ML-r2SCAN+rVV10 gives a dilute Sn solute in C [P63/mmc] a dissolution energy from the elemental solute of 7.28 eV.
ML-r2SCAN predicts that Mn as a dilute alloying solute in Al has a dissolution energy from the elemental solute of -0.61 eV.
ML-r2SCAN gives a dilute Sb solute in Ga [P63/mmc] a dissolution energy from the elemental solute of 0.80 eV.
ML-r2SCAN gives Ge as a dilute alloying solute in Pt a dissolution energy from the elemental solute of -0.72 eV.